Approximate values from a learned model for possibly hypothetical materials.

monolayer MoSe2 on AuIn2(111) | ML-r2SCAN+rVV10 | work of adhesion W_adh for rigid separation: 0.44 J/m2
Cs2O (space group P-3m1), (10-10) surface, from the bulk band edges | ML-HSE06 | ionisation energy: 2.20 eV
amorphous Al74Sc26 oxide | ML-r2SCAN (remark: a learned potential made the glass) | DC dielectric constant: 11.2
ScCu4Hg (space group F-43m, no. 216), (100)-oriented surface | ML-r2SCAN | surface energy per unit area: 1.57 J/m2
MgPdBr6 (space group P-31c, no. 163), (10-12)-oriented surface | ML-r2SCAN | surface energy per unit area: 0.13 J/m2
Na3VAg5W3Se13 (space group R-3m, no. 166), (0001)-oriented surface | ML-r2SCAN+rVV10 | surface energy per unit area: 0.27 J/m2
DyPt8P2 (space group C2/m, no. 12) | ML-r2SCAN (remark: 4f levels left out) | estimated bandgap: 0.00 eV
interface between Ru(0001) and CaZrO3(001) | ML-r2SCAN+rVV10 (remark: this method failed a lab check) | work of separation: 1.63 J/m2